Estimates from a network trained on simulations for possibly hypothetical materials (not calculations).

1. Rh with S in solid solution (600 K): ML-DFT (r2SCAN) ΔG$_{seg}$ at grain boundaries -1.57 eV
2. I in Ag at 450 K: ML-DFT (r2SCAN) ΔG$_{seg}$ at grain boundaries -0.67 eV
3. Se in Pd at 500 K: ML-DFT (r2SCAN) ΔG$_{seg}$ at grain boundaries -0.76 eV
4. Ag with Hg in solid solution (850 K): ML-DFT (r2SCAN) ΔG$_{seg}$ at grain boundaries -0.12 eV
5. Au in Cu at 700 K: ML-DFT (r2SCAN) ΔG$_{seg}$ at grain boundaries -0.32 eV
6. Ti with Be in solid solution (550 K): ML-DFT (r2SCAN) ΔG$_{seg}$ at grain boundaries -0.39 eV
7. Ag with Pb in solid solution (900 K): ML-DFT (r2SCAN) ΔG$_{seg}$ at grain boundaries -0.27 eV
8. Pt with Nb in solid solution (900 K): ML-DFT (r2SCAN) ΔG$_{seg}$ at grain boundaries -0.04 eV
9. Cu with Ge in solid solution (450 K): ML-DFT (r2SCAN) ΔG$_{seg}$ at grain boundaries -0.40 eV
10. Al with Zr in solid solution (500 K): ML-DFT (r2SCAN) ΔG$_{seg}$ at grain boundaries -0.45 eV
11. Ag with Tc in solid solution (600 K): ML-DFT (r2SCAN) ΔG$_{seg}$ at grain boundaries -0.04 eV
12. Pt with Cd in solid solution (600 K): ML-DFT (r2SCAN) ΔG$_{seg}$ at grain boundaries -0.20 eV
13. Au with Br in solid solution (900 K): ML-DFT (r2SCAN) ΔG$_{seg}$ at grain boundaries -0.53 eV
14. Ca in Ti at 400 K: ML-DFT (r2SCAN) ΔG$_{seg}$ at grain boundaries -0.36 eV
15. Rh with B in solid solution (400 K): ML-DFT (r2SCAN) ΔG$_{seg}$ at grain boundaries -1.22 eV
16. Au with Sn in solid solution (750 K): ML-DFT (r2SCAN) ΔG$_{seg}$ at grain boundaries -0.32 eV